Machine-learning estimates, not calculations

ML-r2SCAN+rVV10 run on anti-ThCr2Si2-type Gd₂BiO₂(101) on a fluorite-type PtIn₂(111) substrate finished: work of separation (WoS) = 1.02 J m-2